Estimates for ideal, clean interfaces

According to ML-estimated r2SCAN+rVV10, a film of FeB-type ZrGe(010) on tetragonal AgGaSe₂(101) (remark: this method failed a lab check: work of separation) has an interfacial work of separation of 1.48 J/m2.
At the ML-estimated r2SCAN+rVV10 level, P6422 TaSi2(10-10) on P2/c MgWO4(010) (remark: this method failed a lab check: work of separation) shows an interfacial work of separation of 1.19 J/m2.
At the ML-estimated r2SCAN+rVV10 level, a film of monoclinic Pd₅B₂(100) on hexagonal Hf(101̄1) shows an interfacial work of separation of 4.27 J/m2.
According to ML-estimated r2SCAN+rVV10, a film of orthorhombic Pt₂Ge₃(201) on cubic RhSi(100) has an interfacial work of separation of 2.25 J/m2.
According to ML-estimated r2SCAN+rVV10, Ga(010)/CaO(001) (rock salt structure) (remark: this method failed a lab check: a work of adhesion's change between two substrates) has an interfacial work of separation of 0.68 J/m2.
At the ML-estimated r2SCAN+rVV10 level, a film of A15 Nb₃Te(111) on B2 TiRe(111) shows an interfacial work of separation of 6.23 J/m2.
At the ML-estimated r2SCAN+rVV10 level, a film of C15 LuIr₂(111) on trigonal Pd₃P₂S₈(0001) (remark: this method failed a lab check: work of separation) shows an interfacial work of separation of 1.7 J/m2.
According to ML-estimated r2SCAN+rVV10, a film of tetragonal Mo₅Ge₃(100) on tetragonal Zr₉S₂(001) has an interfacial work of separation of 3.92 J/m2.